Properties predicted by machine learning for possibly hypothetical materials:

When Mo<sub>4</sub>N<sub>5</sub>(31-2) surface in C2/m, No. 12 is calculated with ML-r2SCAN meta-GGA, the surface energy is 1.5 J/m^2.
We ran ML-r2SCAN+D3 on a-As<sub>35</sub>Te<sub>57</sub>S<sub>8</sub> (at.%) (remark: a learned potential made the glass) and found that its energy of formation per atom is 0.1 eV/atom.
When a-(ZrO<sub>2</sub>)<sub>0.658</sub>(Bi<sub>2</sub>O<sub>3</sub>)<sub>0.181</sub>(Nb<sub>2</sub>O<sub>5</sub>)<sub>0.161</sub> is calculated with ML-r2SCAN+rVV10 (remark: a learned potential made the glass), the gravimetric density is 6.2 g/cm3.
We ran ML-r2SCAN+rVV10 on GaNbTe6 in P1 and found that its formation energy is -0.3 eV/atom.
We ran ML-r2SCAN with HSE06's shift on amorphous Sn17Se68Te15 (remark: a learned potential made the glass; this method failed a lab check) and found that its estimated E<sub>g</sub> (Tauc) is 1.1 eV.
We ran ML-r2SCAN meta-GGA on amorphous SiO2/HfO2 with an oxide layer of 75% Sm and 25% Y (remark: a learned potential made the glass; this method failed a lab check; the HfO2 is largely crystalline) and found that its ΔV<sub>th</sub> is -0.48 V.
We ran ML-r2SCAN meta-GGA on NbVAl in Imma and found that its formation energy is -0.3 eV/atom.
When GaTa<sub>3</sub>(001) surface in P4/nmm, No. 129 is calculated with ML-r2SCAN meta-GGA, the work function is 4.4 eV.